YCsSe2 (space group R-3m, rhombohedral) by ML-HSE06 => estimated band gap Eg 2.7 eV
AlAg3F8 (space group P1, triclinic) by ML-HSE06 => estimated band gap Eg 1.1 eV
Sc2Rh2Bi7 (space group Cmm2) by ML-HSE06 => estimated band gap Eg 0.0 eV
VTi2GaO8 (space group Pc, monoclinic) by ML-HSE06 => estimated band gap Eg 3.1 eV
NaZn4Sb3O12 (space group R3) by ML-G0W0 with spin-orbit coupling => estimated band gap Eg 3.9 eV
BaCaAg4S4 (space group I41/amd) by ML-HSE06 => estimated band gap Eg 2.0 eV
CuCaLi3Te3 (space group P21/m, monoclinic) by ML-HSE06 => estimated band gap Eg 2.3 eV
Sc3N2H3 (space group R-3m, rhombohedral) by ML-HSE06 => estimated band gap Eg 0.1 eV
CdRb2O2 (space group Pbcn, orthorhombic) by ML-HSE06 => estimated band gap Eg 2.6 eV
BaAl2S4 (space group P63) by ML-HSE06 => estimated band gap Eg 4.4 eV
HfMgBr6 (space group Fm-3m, cubic) by ML-HSE06 => estimated band gap Eg 4.1 eV
TlTiLiSi18O38 (space group P21/c, monoclinic) by ML-HSE06 => estimated band gap Eg 3.0 eV
As2VSe4S2 (space group P3m1) by ML-HSE06 => estimated band gap Eg 0.3 eV
Pd18IrFe14Zr3 (space group Amm2, orthorhombic) by ML-HSE06 => estimated band gap Eg 0.0 eV
CuAl3Sb2S2 (space group Pmc21) by ML-HSE06 => estimated band gap Eg 1.3 eV
Ga2MnCl8 (space group Pc, monoclinic) by ML-HSE06 => estimated band gap Eg 5.1 eV
In2MgS4 (space group Cmcm, orthorhombic) by ML-HSE06 => estimated band gap Eg 1.8 eV
Li2Sc2Te2Mo3Se4S (space group P-6m2, hexagonal) by ML-HSE06 => estimated band gap Eg 1.2 eV
Pt3Ag2S4 (space group P21/c, monoclinic) by ML-HSE06 => estimated band gap Eg 1.1 eV
Ti2NiS4 (space group Fd-3m, cubic) by ML-HSE06 => estimated band gap Eg 0.0 eV
Zr2CuBaN4 (space group Cmcm, orthorhombic) by ML-HSE06 => estimated band gap Eg 0.0 eV
Hg4P2Se3 (space group P2221) by ML-HSE06 => estimated band gap Eg 1.2 eV
Li16BeOs8B7O32 (space group C2) by ML-HSE06 => estimated band gap Eg 1.1 eV
InNiAsS (space group R3m, rhombohedral) by ML-G0W0@HSE06 with spin-orbit coupling => estimated band gap Eg 0.4 eV
Ta11Na60AsO60 (space group C2/m, monoclinic) by ML-HSE06 => estimated band gap Eg 4.1 eV
Sr(PF6)2 (space group P-4m2) by ML-HSE06 => estimated band gap Eg 9.8 eV
Pb2Sb2AsI (space group C2/c, monoclinic) by ML-HSE06 => estimated band gap Eg 0.2 eV
NiCuTi2O6 (space group C2/c) by ML-HSE06 => estimated band gap Eg 3.3 eV
Mg2SrAsCl3 (space group P4/mmm, tetragonal) by ML-HSE06 => estimated band gap Eg 2.6 eV
SrBr2 (space group Pbca, orthorhombic) by ML-DD-RSH-CAM => estimated band gap Eg 7.3 eV
Li8Al2S7 (space group R32) by ML-HSE06 => estimated band gap Eg 4.5 eV
IrK2F6 (space group P-3m1, trigonal) by ML-HSE06 => estimated band gap Eg 2.1 eV